Properties predicted by machine learning for real and hypothetical materials (not calculations)

We ran ML-HSE06 + SOC on InGaAs (In fraction 0.6875)/MgSeTe (Te fraction 0.0625) on GaP(001) (remark: this method failed a lab check) and found that its Ev(In0.6875Ga0.3125As) - Ev(MgSe0.9375Te0.0625) is 1.6 eV.
When amorphous Hf48Zr31Ta21 oxide is calculated with ML-r2SCAN with HSE06's shift (remark: a learned potential made the glass; this method failed a lab check), the estimated Eg (Tauc) is 4.9 eV.
We ran ML-r2SCAN+rVV10 with HSE06 band edges on orthorhombic Pt2Ge3(100)/cubic CdTe(111)B (remark: this method failed a lab check) and found that its n-type Schottky barrier height is 0.5 eV.
When a neutral vacancy on the Se sublattice in tetragonal Ca4Sb2Se in I-42d (selenium chemical potential at its upper limit) is calculated with ML-r2SCANh, the E_form is 5.0 eV.
We ran ML-hybrid DFT (HSE06) on tetragonal C6Gd6Mo3Nb4O6 in P4/mmm and found that its estimated energy gap is 0.0 eV.
We ran ML-DFT (r2SCAN) on triclinic AlCrMgO4(010) surface in P-1 and found that its valence band maximum below the vacuum level is 4.8 eV.
We ran ML-r2SCAN+rVV10 with HSE06 band edges on Fm-3m Au(111) on R3m BaTiO3(11-20) (remark: this method failed a lab check) and found that its n-type Schottky barrier height is 0.8 eV.
When BiSc0.5Lu0.5O3/KTaO3 on KTa0.5Sb0.5O3(001) is calculated with an ML model of a dielectric-dependent hybrid + SOC (remark: this method failed a lab check), the Ev(BiSc0.5Lu0.5O3) - Ev(KTaO3) is 1.0 eV.
We ran ML-DFT (r2SCAN) on tetragonal BePtY(101) surface in I4/m and found that its E_vac − EF is 3.0 eV.
We ran ML-hybrid DFT (HSE06) on monoclinic Al2Eu2La7 in C2/m and found that its estimated energy gap is 0.0 eV.
We ran ML-DFT (r2SCAN) on a dilute Te dopant in cubic W in Pm-3n and found that its solution enthalpy referenced to the pure solute element is 3.0 eV.
When amorphous Sn48Sb26Te26 is calculated with ML-r2SCAN+rVV10 (remark: a learned potential made the glass), the tensile modulus is 34 GPa.